{"compound": "MgFe₄Pt₅", "space_group": "R3̄, rhombohedral", "method": "ML-r2SCAN meta-GGA", "states at Fermi level [per eV per atom]": 0.526}
{"compound": "Ag₆Sr₂Si", "space_group": "Imm2, orthorhombic", "method": "ML-r2SCAN meta-GGA", "states at Fermi level [per eV per atom]": 0.324}
{"compound": "BaLaRh₄", "space_group": "F4̄3m, cubic", "method": "ML-r2SCAN meta-GGA", "states at Fermi level [per eV per atom]": 0.71}
{"compound": "Hf₅Ta₅Ge₈", "space_group": "Pmmn, orthorhombic", "method": "ML-r2SCAN meta-GGA", "states at Fermi level [per eV per atom]": 0.326}
{"compound": "MgIn₄Sn₅", "space_group": "P4/mmm, tetragonal", "method": "ML-r2SCAN meta-GGA", "states at Fermi level [per eV per atom]": 0.465}
{"compound": "Gd₁₂Ti₃CuSi₁₄", "space_group": "P3̄m1, trigonal", "method": "ML-r2SCAN meta-GGA", "states at Fermi level [per eV per atom]": 0.360}
{"compound": "PtIn6Ge2", "space_group": "P-62m", "method": "ML-r2SCAN meta-GGA", "states at Fermi level [per eV per atom]": 0.381}
{"compound": "ZnGaRh₄", "space_group": "Pnma, orthorhombic", "method": "ML-vdW-DF3-opt2", "states at Fermi level [per eV per atom]": 0.89}